Learned estimates of DFT results for real and hypothetical materials

According to ML-DFT-HSE06, CrFr2H6Na in P-3m1 has a predicted Eg of 4.5 eV.
According to ML-DFT-r2SCAN, a La4Rh3 contact to BeTe(001) has an interfacial energy σ of -1.0 J/m².